- WAlO4 (C2/m), nitrogen dopant on an oxygen site: ML-DD-RSH-CAM (remark: further charges may be stable) transition level ε(+/0) measured from the VBM 1.32 eV
- magnesium carbodiimide (MgCN2) (R-3m), cobalt dopant on a magnesium site: ML-HSE06 (remark: further charges may be stable) transition level ε(+/0) measured from the VBM 0.49 eV
- In4CdAs4S (R3m), interstitial hydrogen atom: ML-r2SCAN+rVV10 with HSE06 band edges (remark: further charges may be stable) transition level ε(+/0) measured from the VBM 0.46 eV
- stannite-type SnHgCu2Te4, interstitial hydrogen atom: ML-HSE06 (remark: further charges may be stable) transition level ε(+/0) measured from the VBM 0.37 eV